Surrogate-model predictions

* P63/mmc PtSn(10-11) on Fm-3m PbTe(111): ML-estimated r²SCAN+rVV10 (remark: this method failed a lab check: work of separation) ideal work of separation (W_sep) 1.1 J/m²
* PdCoO2(0001) grown on CrI3(0001): ML-estimated r²SCAN+rVV10 (remark: this method failed a lab check: work of separation) ideal work of separation (W_sep) 1.56 J/m²
* Ir3Si(001) grown on Gd3BiO3(20-1): ML-estimated r²SCAN+rVV10 (remark: this method failed a lab check: work of separation) ideal work of separation (W_sep) 3.42 J/m²
* trigonal SiO2(01-11) grown on TiS2(0001): ML-estimated r²SCAN+rVV10 ideal work of separation (W_sep) 0.65 J/m²